Note: every value here is a machine-learned estimate of the named method's result; none was calculated or measured. Some random noise has been added.

For Fe(110) in contact with rock salt-type NaCl(110) across an interface containing S at a coverage of 0.33 ML (remark: this method failed a lab check: a work of adhesion's change between two substrates), the work of adhesion (energy per area to part the interface into relaxed surfaces, leaving the impurity where the energy is lower) expected from surrogate r2SCAN+rVV10 is 0.6 J/m2.
The surrogate r2SCAN+rVV10 functional places the relaxed separation work (lower of the values for leaving the impurity on the film or on the substrate) for a film of Li(110) on rock salt-type HfC(110) with 3.3 atoms/nm² of O at the interface (remark: this method has passed no lab check, and failed one on pairs that react) at 2.4 J/m2.
As for Cu(111) on Si-ended W5Si3(110) (W5Si3 structure) with 3.0 Cl atoms per square nanometre where the two meet (remark: not checked against measurements), the work of separation (relaxed separated slabs minus the joined interface, per unit area, with the impurity on its preferred side) with surrogate r2SCAN comes out at 0.5 J/m².
Note on the Au(001)/rutile-type IrO2(110) junction incorporating O at a coverage of 0.78 ML (remark: this method has passed no lab check, and failed one on pairs that react): relaxed adhesion energy (work per area to split the interface, minimized over which surface keeps the impurity) with surrogate r2SCAN+rVV10 is about 1.92 J/m².
Question: For Rh(001) on SnO2(110) (rutile structure) with 2.3 Cr atoms per square nanometre between them (remark: this method failed a lab check: a work of adhesion's change between two substrates), what is the interfacial work of separation in surrogate r2SCAN+rVV10? Answer: 2.16 J/m2.
The table lists the surrogate r2SCAN+rVV10 relaxed work of separation for the interface between Os(0001) and ε-TaN-type TaN(10-11) containing F at 1/2 monolayer coverage (remark: this method has passed no lab check, and failed one on pairs that react) as about 0.7 J/m2.
For a system consisting of Rh(111) on β-NaFeO2-type LiGaO2(010) with F at 10.0 atoms per nm² where the two meet (remark: not checked against measurements), the surrogate r2SCAN relaxed adhesion energy (work per area to split the interface, minimized over which surface keeps the impurity) is 1.1 J/m2.
Based on surrogate r2SCAN, the relaxed film-substrate work of separation for In(101) bonded to Mo2C(111) (ζ-Fe2N structure) with 10.2 atoms of O per square nanometre in between (remark: not checked against measurements) is estimated at 1.17 J/m².
Surrogate r2SCAN | RuAl(110) in contact with In2O3(110) (bixbyite structure) across an interface containing S at 12.4 atoms per nm² (remark: not checked against measurements) | relaxed separation energy per unit area | 0.4 J/m2
Note that the surrogate r2SCAN relaxed work of separation (impurity left on the energetically preferred surface) for the Cu(111)-on-TaN-ended ε-TaN-type TaN(11-21) interface carrying a sheet density of 2.9e14 Ti atoms per cm² (remark: not checked against measurements) is 2.81 J/m².
The entry for MoB(112) (α-MoB structure) covered first with Si at a dose of 8.7e14 cm^-2 and then with Pd(111) (remark: not checked against measurements) records the surrogate r2SCAN relaxed adhesion energy (work per area to split the interface, minimized over which surface keeps the impurity) as 2.06 J/m2.
Within surrogate r2SCAN+rVV10, the work of separation for Fe(110) on Co-ended FeSi-type CoSi(111) with B at an areal density of 9.0 nm^-2 where the two meet (remark: this method has passed no lab check, and failed one on pairs that react) comes to 3.33 J/m2.
Estimated separation energy per unit area (after relaxation, impurity kept on the side that minimizes the energy) for WO3(010) (monoclinic tungsten trioxide structure) coated with Re(0001), with 5.4 atoms/nm² of H at the boundary (remark: this method failed a lab check: a work of adhesion's change between two substrates) (surrogate r2SCAN+rVV10): 1.0 J/m².
When Pd(001) bonded to CdF2(111) (fluorite structure) with N impurities at 8.0e14 cm⁻² in between (remark: this method failed a lab check: a work of adhesion's change between two substrates) is treated with surrogate r2SCAN+rVV10, the relaxed work of separation (cost per unit area of detaching the film, with the impurity on the more favourable face) is about 0.5 J/m2.
For Ce(001) bonded to C40-type TaSi2(10-11) with Mn at a dose of 1.4e15 cm^-2 in between (remark: this method has passed no lab check, and failed one on pairs that react), the film-substrate work of separation (including relaxation, with the impurity remaining on the surface where it is more stable) at the surrogate r2SCAN+rVV10 level of theory is about 3.6 J/m2.
